Estimated by a model fitted to DFT

TaB(010) (Cmcm)/YF₃(010) (Pnma) interface by surrogate r2SCAN+rVV10 (remark: this method failed a lab check: work of separation) -> ideal work of separation 1.23 J/m²
Zr(0001)/Sn-ended SrSnO₃(010) (orthorhombic perovskite structure) by surrogate r2SCAN+rVV10 (remark: this method failed a lab check: a work of adhesion's change between two substrates) -> ideal work of separation 5.32 J/m²
V₃B₄(001) (Immm)/SrNiF₆(11-20) (R-3m) interface by surrogate r2SCAN+rVV10 (remark: this method failed a lab check: work of separation) -> ideal work of separation 4.72 J/m²
ZrSiSe(001) (P4/nmm)/Mo₂B(101) (I4/mcm) interface by surrogate r2SCAN+rVV10 -> ideal work of separation 1.88 J/m²
Ta(110)/Sr-ended SrVO₃(001) (cubic perovskite structure) by surrogate r2SCAN+rVV10 (remark: this method has passed no lab check, and failed one on pairs that react) -> ideal work of separation 1.82 J/m²
Hf₅Ge₃(0001) (P6₃/mcm)/Co₂MnSi(111) (Fm-3m) interface by surrogate r2SCAN+rVV10 -> ideal work of separation 4.26 J/m²
YSi₂(11-20) (P6/mmm)/Mo₂C(101) (Pbcn) interface by surrogate r2SCAN+rVV10 -> ideal work of separation 3.42 J/m²
Pmmn RuB2(001) on Pm-3m TmIn3(110) by surrogate r2SCAN+rVV10 -> ideal work of separation 3.31 J/m²
Hf₂Ge(101) (I4/mcm)/MoO₃(100) (Pnma) interface by surrogate r2SCAN+rVV10 (remark: this method failed a lab check: work of separation) -> ideal work of separation 3.26 J/m²
BaSiO₃(001) (P2₁2₁2₁)/WSe₂(0001) (P6₃/mmc) interface by surrogate r2SCAN+rVV10 -> ideal work of separation 0.33 J/m²
Pd(111) (Fm-3m)/Ta₄N₅(100) (I4/m) interface by surrogate r2SCAN+rVV10 -> ideal work of separation 3.39 J/m²
Pnma ThSe2(101) on Pnma BaSi2O5(100) by surrogate r2SCAN+rVV10 -> ideal work of separation 0.22 J/m²
I4/mcm Ta5Ge3(110) on P4/mmm MnPt(110) by surrogate r2SCAN+rVV10 -> ideal work of separation 3.9 J/m²
GeTe(110) (Fm-3m)/GaN(110) (F-43m) interface by surrogate r2SCAN+rVV10 -> ideal work of separation 0.75 J/m²
Pnma Pd3B(110) on Fm-3m LaP(100) by surrogate r2SCAN+rVV10 (remark: this method failed a lab check: work of separation) -> ideal work of separation 2.08 J/m²
BiInO₃(010) (Pna2₁)/NaErS₂(10-14) (R-3m) interface by surrogate r2SCAN+rVV10 -> ideal work of separation 0.87 J/m²
F-43m GaSb(110) on F-43m BN(110) by surrogate r2SCAN+rVV10 -> ideal work of separation 0.31 J/m²
Co₂Si(001) (Pnma)/MoO₂(100) (P4₂/mnm) interface by surrogate r2SCAN+rVV10 -> ideal work of separation 2.07 J/m²
PtSe₂(0001) (P-3m1)/AuSn₄(001) (Ccce) interface by surrogate r2SCAN+rVV10 -> ideal work of separation 0.5 J/m²
BaZrN₂(001) (P4/nmm)/Ba₃SiO₅(112) (I4/mcm) interface by surrogate r2SCAN+rVV10 -> ideal work of separation 0.82 J/m²
C2 Ni5Ge3(100) on P-6m2 NbN(10-10) by surrogate r2SCAN+rVV10 -> ideal work of separation 2.45 J/m²
TiRu(111) (Pm-3m)/NbGa₃(112) (I4/mmm) interface by surrogate r2SCAN+rVV10 -> ideal work of separation 3.94 J/m²
TaB₂(10-12) (P6/mmm)/NiSb(10-11) (P6₃/mmc) interface by surrogate r2SCAN+rVV10 -> ideal work of separation 3.77 J/m²
Al(110) (Fm-3m)/NdScO₃(100) (Pnma) interface by surrogate r2SCAN+rVV10 (remark: this method failed a lab check: work of separation) -> ideal work of separation 1.69 J/m²